Surrogate-model predictions

## monoclinic HfO2, Sn_Hf-N_i pair
ML-estimated HSE06 results
fixed-charge binding energy for Sn_Hf(0) + N_i(+1) → Sn_Hf–N_i(+1): 0.26 eV